Q: What does ML-r2SCAN on a learned potential's paths give for C vacancy hopping in tetragonal Ti5C4H in I4/m (path: the easiest)?
A: The E_mig is 4.02 eV.

Q: What does ML-r2SCAN+rVV10 give for melt-quenched amorphous Ge9Sb14Te77 (at.%) (remark: a learned potential made the glass)?
A: The formation energy per atom is 0.06 eV per atom.

Task: estimate the ML-DFT (r2SCAN) result for neutral V_Pb in cubic Pb2Pd3O9 in I23 (Pb-rich conditions).
Answer: defect formation enthalpy ΔHf 5.08 eV

Task: estimate the ML-r2SCAN+rVV10 with HSE06 band edges result for β-YSF(0001) with a trigonal Sc2C(10-10) overlayer (remark: this method failed a lab check).
Answer: Schottky barrier Φn 0.22 eV

Task: estimate the ML-DFT (r2SCAN) result for amorphous Al75Fe25 oxynitride with 50% N (remark: a learned potential made the glass).
Answer: total dielectric constant (electronic + ionic) 11.4

Q: What does ML-DFT (r2SCAN) give for ZrO2 with a HfSc overlayer (remark: a learned potential made the glass; this method failed a lab check)?
A: The effective metal work function is 3.63 eV.

Q: What does ML-r2SCAN with HSE06 band edges give for Ir on Ni's site in Ni3Ra4O7 in Immm (in the growth that favours it most) (remark: further charges may be stable)?
A: The midgap formation energy is 0.94 eV.

Task: estimate the ML-DFT (r2SCAN) result for an isolated Al solute atom in hexagonal Hf in P63/mmc.
Answer: E_sol relative to the pure solute element -0.63 eV

Q: What does ML-DFT (r2SCAN) give for tetragonal Hf5VC6 in I41/acd?
A: The average linear thermal expansion coefficient at 300 K is 6.4 10⁻⁶/K.

Q: What does ML-DFT (r2SCAN) give for Ni2Si on CdS(10-10)?
A: The areal energy density of the interface is 1.49 J m-2.

Task: estimate the ML model of the study of adsorption in HSE06 (starting from r2SCAN+rVV10's structures) result for the (101) surface plane of tetragonal Co6Ni2B in P4/mmm.
Answer: CO adsorption energy (HSE06) -1.85 eV

Task: estimate the ML-r2SCAN+rVV10 result for a bcc Ta(110)/fcc Au(111) junction (remark: this method failed a lab check).
Answer: work per unit area to separate the interface into two free surfaces 4.01 J m-2